Rough figures, taken from calculations and perturbed at random.

The short answer is that the approximate HSE06 change in the band discontinuities (Si₀.₅Ge₀.₅ minus silicon) for substitutional Sn on Ge or Si sites at the Si₀.₅Ge₀.₅/Si(111) interface (1.95×10¹⁴/cm²) (remark: the alloy is an ordered stand-in) is about -0.01 eV.
The band offset shift (AlAs − GaAs) for Fe_Al or Fe_Ga at the AlAs/GaAs(001) interface (1.56×10¹⁴/cm²), according to approximate r2SCAN, is 0.0 eV.
According to approximate r2SCAN, the change in the band discontinuities (Si₀.₅Ge₀.₅ minus germanium) for interstitial O at the Si₀.₅Ge₀.₅/Ge(001) interface (0.78×10¹⁴/cm²) (remark: the alloy is an ordered stand-in) equals about 0.01 eV.
System: an interfacial B impurity occupying the Al, Ga or In site in the In₀.₅Al₀.₅P-on-In₀.₅Ga₀.₅P(001) heterostructure (1.55×10¹⁴/cm²); functional: approximate HSE06; band offset shift (In₀.₅Al₀.₅P − In₀.₅Ga₀.₅P): -0.01 eV.
In the approximate r2SCAN description of substitutional C on Ge or Si sites at the Si₀.₅Ge₀.₅/Si(110) interface (0.6×10¹⁴/cm²) (remark: the alloy is an ordered stand-in), the change in the band discontinuities (Si₀.₅Ge₀.₅ minus silicon) is about -0.04 eV.
The band offset shift (In₀.₅Al₀.₅As − InP) that approximate HSE06 assigns to N_As or N_P at the In₀.₅Al₀.₅As/InP(001) interface (1.43×10¹⁴/cm²) is about 0.00 eV.
Q: What is the approximate r2SCAN band offset shift (In₀.₂₅Ga₀.₇₅As − GaAs) for B_Ga or B_In at the In₀.₂₅Ga₀.₇₅As/GaAs(001) interface (1.56×10¹⁴/cm²)? A: -0.02 eV.
The approximate r2SCAN value of the band offset shift (In₀.₅Al₀.₅As − In₀.₅Ga₀.₅As) for P incorporated on the As sublattice at the In₀.₅Al₀.₅As-on-In₀.₅Ga₀.₅As(001) interface (1.44×10¹⁴/cm²) is about 0.0 eV.
We consider substitutional Sn on Ge or Si sites at the Si₀.₅Ge₀.₅/Si(001) interface (1.69×10¹⁴/cm²) (remark: the alloy is an ordered stand-in), for which the approximate r2SCAN change in the band discontinuities (Si₀.₅Ge₀.₅ minus silicon) is -0.02 eV.
Checked the approximate r2SCAN band offset shift (In₀.₅Al₀.₅P − In₀.₅Ga₀.₅P) for N incorporated on the P sublattice at the In₀.₅Al₀.₅P-on-In₀.₅Ga₀.₅P(001) interface (0.78×10¹⁴/cm²) and got about 0.00 eV.
The band offset shift (AlAs − GaAs) obtained with approximate HSE06 for Fe_Al or Fe_Ga at the AlAs/GaAs(001) interface (1.56×10¹⁴/cm²) is 0.01 eV.
The approximate r2SCAN data give the band alignment shift δ(E_Ge − E_Si) for tin occupying Ge or Si lattice sites at the interface of germanium on (111)-oriented silicon (1.95×10¹⁴/cm²) as 0.01 eV.
The approximate HSE06 number for the band offset shift (In₀.₅Ga₀.₅As − InP) of Al in place of Ga or In at the interface of In0.5Ga0.5As on InP(001) (1.43×10¹⁴ per cm²) is 0.01 eV.
If approximate HSE06 is used for GaP on Si(001) with Sn incorporated on Si sites at the interface (1.69×10¹⁴/cm²), the resulting change in the band discontinuities (GaP minus silicon) is about 0.0 eV.
For a system consisting of C in place of Ge or Si at the interface of Ge on Si0.25Ge0.75(001) (1.59×10¹⁴ per cm²) (remark: the alloy is an ordered stand-in), the approximate r2SCAN change in the band offsets of Ge relative to Si₀.₂₅Ge₀.₇₅ is 0.00 eV.
Next is interstitial O at the Si₀.₅Ge₀.₅/Si(001) interface (1.69×10¹⁴/cm²) (remark: the alloy is an ordered stand-in), where approximate HSE06 puts the change in the band discontinuities (Si₀.₅Ge₀.₅ minus silicon) at 0.08 eV.
The approximate HSE06 functional places the band offset shift (Al₀.₅Ga₀.₅As − GaAs) for Sc_Al or Sc_Ga at the Al₀.₅Ga₀.₅As/GaAs(001) interface (1.56×10¹⁴/cm²) at 0.01 eV.
